# Approximate values from a learned model for real and hypothetical materials (not simulated directly)

crystal  theory  remark  density [g/cm^3]
melt-quenched amorphous Co0.55Mo0.12B0.33  ML-DFT (r2SCAN)  a learned potential made the glass  8.29